Estimated by a model fitted to DFT

According to estimated r²SCAN+rVV10, LaPd3(100) (Pm-3m) on top of Hf2Si(001) (I4/mcm) has a work of separation per unit area of 4.8 J m⁻².
At the estimated r²SCAN+rVV10 level, Ti(0001) on NiGe(210) (MnP structure) (remark: this method has passed no lab check, and failed one on pairs that react) shows an interface separation energy of 3.77 J m⁻².
At the estimated r²SCAN+rVV10 level, P63/mcm Hf5Al3N(10-11) on R-3m RbLuSe2(10-14) (remark: this method failed a lab check: work of separation) shows a work of separation per unit area of 1.18 J m⁻².
According to estimated r²SCAN+rVV10, Fm-3m Rh(100) on Pnma PtGe(101) has a work of separation per unit area of 3.92 J m⁻².
According to estimated r²SCAN+rVV10, CuZn(110) deposited on TiB(210) (remark: this method has passed no lab check, and failed one on pairs that react) has an interface separation energy of 3.37 J m⁻².
At the estimated r²SCAN+rVV10 level, MnAs(10-10) (P63/mmc) on top of Cs2HgO2(001) (I4/mmm) (remark: this method failed a lab check: work of separation) shows a work of separation per unit area of 0.29 J m⁻².
At the estimated r²SCAN+rVV10 level, Mg2Sn(111) (Fm-3m) on top of CdSe(10-10) (P63mc) shows a work of separation per unit area of 0.7 J m⁻².
At the estimated r²SCAN+rVV10 level, ScS(100) (Fm-3m) on top of LaMg3(100) (Fm-3m) shows a work of separation per unit area of 1.16 J m⁻².